Estimates from a network trained on simulations for real and hypothetical materials (not simulated directly):

1. c-BN (001)/Hf5Ge3 interface: ML-r2SCAN with HSE06 band edges (remark: this method failed a lab check) n-type SBH 3.14 eV